Surrogate-model predictions

ML-estimated r²SCAN+rVV10 run on ScTaO4 (010) (P2/c)/Ba2ZrS4 (001) (I4/mmm) junction finished: work of separation = 1.2 J/m²
ML-estimated r²SCAN+rVV10 run on In2Si2O7 (010) (C2/m)/KH (110) (Fm-3m) junction finished: work of separation = 1.53 J/m²
ML-estimated r²SCAN+rVV10 run on ZrRu (100) (Pm-3m)/SrY2O4 (001) (Pnma) junction (remark: this method failed a lab check: work of separation) finished: work of separation = 2.06 J/m²
ML-estimated r²SCAN+rVV10 run on Cu (100) (Fm-3m)/Nb (100) (Im-3m) junction finished: work of separation = 3.42 J/m²
ML-estimated r²SCAN+rVV10 run on GaBO3 (10-11) (R-3c)/Mg2Sn (110) (Fm-3m) junction finished: work of separation = 1.37 J/m²
ML-estimated r²SCAN+rVV10 run on V2AlC (0001) (P6_3/mmc)/BiVO4 (11-1) (C2/c) junction (remark: this method failed a lab check: work of separation) finished: work of separation = 2.75 J/m²
ML-estimated r²SCAN+rVV10 run on SiTe2 (01-11) (P-3m1)/ZrC (100) (Fm-3m) junction finished: work of separation = 1.15 J/m²
ML-estimated r²SCAN+rVV10 run on CuInS2 (101) (I-42d)/BeTe (110) (F-43m) junction finished: work of separation = 0.55 J/m²
ML-estimated r²SCAN+rVV10 run on NiSi (001) (Pnma)/SrTl (100) (Pm-3m) junction finished: work of separation = 2.11 J/m²
ML-estimated r²SCAN+rVV10 run on Y2Ti2O7 (110) (Fd-3m)/Rb2Te (110) (Fm-3m) junction finished: work of separation = 0.54 J/m²
ML-estimated r²SCAN+rVV10 run on Sc (0001) on a PbWO4 (001) substrate (remark: this method failed a lab check: a work of adhesion's change between two substrates) finished: work of separation = 2.69 J/m²
ML-estimated r²SCAN+rVV10 run on NbSe2 (0001) (P6_3/mmc)/YPd3 (111) (Pm-3m) junction finished: work of separation = 1.99 J/m²
ML-estimated r²SCAN+rVV10 run on TiB2 (0001) (P6/mmm)/ThSiO4 (110) (I4_1/amd) junction (remark: this method failed a lab check: work of separation) finished: work of separation = 2.36 J/m²
ML-estimated r²SCAN+rVV10 run on Nb3Ge (100) (Pm-3n)/NbAs (103) (I4_1md) junction finished: work of separation = 2.91 J/m²
ML-estimated r²SCAN+rVV10 run on ThOTe (001) (P4/nmm)/BaZnOS (001) (Cmcm) junction finished: work of separation = 0.37 J/m²
ML-estimated r²SCAN+rVV10 run on CrB (010) (Cmcm)/SnF3 (100) (Fm-3m) junction (remark: this method failed a lab check: work of separation) finished: work of separation = 1.82 J/m²
ML-estimated r²SCAN+rVV10 run on Cu2O (111) (Pn-3m)/SnS (100) (Pnma) junction finished: work of separation = 0.85 J/m²
ML-estimated r²SCAN+rVV10 run on I41md NbAs(001) on Pnma Mg2SiO4(100) (remark: this method failed a lab check: work of separation) finished: work of separation = 1.37 J/m²
ML-estimated r²SCAN+rVV10 run on Ti5Si4 (101) (P4_12_12)/Co (111) (Fm-3m) junction finished: work of separation = 3.96 J/m²
ML-estimated r²SCAN+rVV10 run on Ba2ZnAs2 (010) (Ibam)/MgBr2 (0001) (P-3m1) junction finished: work of separation = 0.34 J/m²
ML-estimated r²SCAN+rVV10 run on Pt2Si (100) (I4/mmm)/ThP (100) (Fm-3m) junction finished: work of separation = 2.19 J/m²
ML-estimated r²SCAN+rVV10 run on TmIn3 (110) (Pm-3m)/RbSmO2 (10-14) (R-3m) junction (remark: this method failed a lab check: work of separation) finished: work of separation = 0.89 J/m²
ML-estimated r²SCAN+rVV10 run on NiTe2 (0001) (P-3m1)/BaAu2P4 (011) (Fddd) junction (remark: this method failed a lab check: work of separation) finished: work of separation = 0.68 J/m²
ML-estimated r²SCAN+rVV10 run on Pt (110) (Fm-3m)/KErTe2 (10-14) (R-3m) junction (remark: this method failed a lab check: work of separation) finished: work of separation = 1.97 J/m²